Estimated by a model fitted to DFT

ML-r²SCAN+rVV10 predicts that P63/mmc Lu(0001) on Pca21 HfO2(100) (remark: this method failed a lab check: work of separation) has a work of separation per unit area of 2.34 J m-2.